Estimates, from a fitted model

# ML-estimated Debye temperature Θ_D [kelvin]; ML-estimated highest Γ-point phonon frequency [cm^-1]
K2Fe3As3 (P-6m2), 244 300
LiCeSi2, 358 480
Ti2O (P63/mmc), 623 490
FeBaGe3, 267 260
Mg7Sb8Ru9 (Fm-3m), 311 320
Fe0.36Pd2.64P, 235 340
YSn6Mo6, 371 290
SnGaLi, 299 260
La2V (Fd-3m), 162 190
Ta0.99Zr0.01, 253 180
LaSi2Sn4Rh, 261 330
MnSbP, 379 390
Gd4O7, 373 610
YSiPt, 303 340
LiInSe1.96S0.04, 224 350
RbRh2As2 (I4/mmm), 225 310